The following values are all machine-learning estimates of the named functional's results, rather than calculations or measurements. Some random noise has been added.

We consider interstitial S next to interstitial Sc in zinc-blende SiGe (F-43m, an ordered alloy), for which the surrogate HSE06 binding energy (positive if they attract) (between neutral defects) is 1.6 eV.
Checked the surrogate HSE06 E$_{bind}$ (neutral defects, energy cost of separating the pair) for the Cu$_{Si}$–Ti$_{Si}$ complex in diamond cubic Si (No. 227) and got 1.45 eV.
Evaluating the complex binding energy for neutral pair from neutral constituents (energy cost of separating the pair) for Sc on Si's site next to interstitial Cl in diamond cubic Si (Fd-3m) with surrogate HSE06 gives 2.4 eV.
Result for Br$_{Ge}$–Cr$_{i}$ in zinc-blende Si$_{0.5}$Ge$_{0.5}$ (F$\bar{4}$3m, an ordered alloy), surrogate HSE06 level, pairing energy for neutral pair from neutral constituents (positive means attraction): 2.2 eV.
For an interstitial molybdenum atom trapped by the dopant-decorated vacancy Sb4V in Si, the trap binding energy (last interstitial only, all species neutral, positive if trapped) at the surrogate HSE06 level of theory is 1.4 eV.
For the binding energy Eb for neutral defects (isolated defects minus complex) of the complex formed by a Pd substitutional on Ge and a Bi substitutional on Si in zinc-blende Si0.5Ge0.5 (ordered alloy phase), surrogate HSE06 yields 1.6 eV.
Here the binding energy Eb (energy cost of separating the pair) for neutral pair from neutral constituents for the Sb_{Ge}–Hf_{Si} center in zinc-blende Si0.5Ge0.5 (alloy with ordered site occupancy) is given by surrogate HSE06 as 0.9 eV.
If surrogate HSE06 is used for the calcium–ruthenium complex (Ca_{Ge}–Ru_{Ge}) in zincblende SiGe (ordered mixed crystal), the resulting E_b (positive = bound) for neutral pair from neutral constituents is 0.6 eV.
For In(Ge)-B(i) in zincblende Si0.5Ge0.5 (an ordered alloy), the Eb (neutral defects, isolated defects minus complex) at the surrogate HSE06 level of theory is 1.7 eV.
Surrogate HSE06 puts the full dissociation energy (cost of separating the cluster into a vacancy and individual dopants, all neutral) for a vacancy with two Bi and one S on neighbouring lattice sites in germanium (Ge) at about 5.8 eV.
